According to ML-r²SCAN, C$_{10}$H$_{18}$O$_6$ (P2$_1$/c) (temperature: 300) has a κ$_L$ (avg., isotopically pure, 300 K, r2SCAN-BTE) of 1.61 W m⁻¹ K⁻¹. According to ML-r²SCAN+U, MnDy$_2$RaO$_5$ (Pnma) (calculated at 300 K) has a κ$_{lat}$ without phonon-isotope scattering of 3.15 W m⁻¹ K⁻¹. At the ML-r²SCAN level, TiCa$_6$O$_8$ (Fm$\bar{3}$m) shows a κ$_L$ (avg., isotopically pure, 300 K, r2SCAN-BTE) of 8.1 W m⁻¹ K⁻¹. At the ML-r²SCAN level, TiGa$_2$O$_5$ (Cmc2$_1$) (calculated at 300 K) shows a κ$_{lat}$ without phonon-isotope scattering of 4.2 W m⁻¹ K⁻¹.